{"formula": "Li2Si(ClO3)6", "sg": "P-1", "xc": "ML-r2SCAN", "αe": 6.7}
{"formula": "FrTl2F7", "sg": "Cmmm", "xc": "ML-r2SCAN", "stiffness matrix element C66 [GPa]": 17.0}